Every entry in this file is a machine-learned estimate of what the listed functional would return, not a calculated or measured result. Some random noise has been added.

The segregation energy (final minus initial energy as the dopant leaves the semiconductor interior for the best interface site) for C at an interstitial site at the interface of Si(110) with an overlayer of TiIr (relaxed from COD 1523519) (remark: an idealized interface), according to ML-DFT-r2SCAN, is -2.7 eV.
Result for one Hf atom in an interstitial position at the boundary between Si(100) and a film of Pd5B2 (remark: an idealized interface), ML-DFT-r2SCAN level, interfacial segregation energy: -3.1 eV.
The ML-DFT-r2SCAN functional places the best-site segregation energy (interface minus semiconductor interior) for the Nb6C5/Si(111) heterointerface hosting a single Zn atom replacing Si (remark: an idealized interface) at -2.30 eV.
The predicted segregation energy per dopant atom for the Al interstitial sitting between the amorphous Al2Hf2O7 film and the Si(100) surface (remark: an idealized interface; a learned potential made the glass), using ML-DFT-r2SCAN, is -2.9 eV.
Based on ML-DFT-r2SCAN, the minimum segregation energy (interface minus semiconductor interior, at the most favourable site) for an extra Ti atom between lattice sites in the interfacial region of Sc5Sn3 (relaxed from COD 8104090)/Si(100) (remark: an idealized interface) is estimated at -1.60 eV.
Evaluating the segregation energy (negative when the best interface site is more stable than a site inside the semiconductor) for the Ti interstitial at the buried interface of amorphous Al0.6Nd0.4O1.5-covered Si(100) (remark: an idealized interface; a learned potential made the glass) with ML-DFT-r2SCAN gives -0.9 eV.
Based on ML-DFT-r2SCAN, the solute segregation energy (energy with the dopant at its preferred interface site less that with it in the semiconductor) for As on a host lattice site at the boundary between Si(111) and a film of ScPd3 (remark: an idealized interface) is estimated at -0.4 eV.
What does ML-DFT-r2SCAN give for the minimum segregation energy (interface minus semiconductor interior, at the most favourable site) of the Yb3Ge5/Si(111) interface with an extra Ni atom between lattice sites (remark: an idealized interface)? -0.61 eV.
In the ML-DFT-r2SCAN description of an extra Hf atom between lattice sites at the interface that Si(110) forms with Sr5Ge3 (remark: an idealized interface), the interface segregation energy is about -1.8 eV.
With ML-DFT-r2SCAN, the minimum segregation energy (interface minus semiconductor interior, at the most favourable site) for Al at a site normally held by Si at the interface that Si(100) forms with Yb (remark: an idealized interface) is -1.49 eV.
When Bi on the Ge sublattice at the Nb/Ge(111) interface (remark: an idealized interface) is treated with ML-DFT-r2SCAN, the dopant segregation energy is -1.60 eV.
Evaluating the segregation energy per atom (most stable interface position minus a position inside the semiconductor) for a single Co interstitial located at the Si(110)/Ru (hcp) boundary (remark: an idealized interface) with ML-DFT-r2SCAN gives -3.0 eV.
Our ML-DFT-r2SCAN estimate of the solute segregation energy (energy with the dopant at its preferred interface site less that with it in the semiconductor) for one Pt atom in an interstitial position at the interface of Ti5Sn3 (relaxed from COD 1541129) on Si(111) (remark: an idealized interface) is -3.56 eV.
We report the ML-DFT-r2SCAN interfacial segregation energy for NbIr on Si(100) with the Au interstitial at the interface (remark: an idealized interface) as about -2.0 eV.
What does ML-DFT-r2SCAN give for the interfacial segregation energy of one Sc atom in an interstitial position at the interface of Mg (hcp) on Ge(100) (remark: an idealized interface)? -1.21 eV.
For reference, the ML-DFT-r2SCAN segregation energy per atom (most stable interface position minus a position inside the semiconductor) for interstitial S where VIr3 (relaxed from COD 1538096) meets Si(111) (remark: an idealized interface) is -2.2 eV.
What does ML-DFT-r2SCAN give for the segregation energy (dopant energy at the best interface site minus that inside the semiconductor) of an interface between amorphous La2O3 and Si(100) containing a single Sb atom replacing Si (remark: an idealized interface; a learned potential made the glass)? about -0.5 eV.
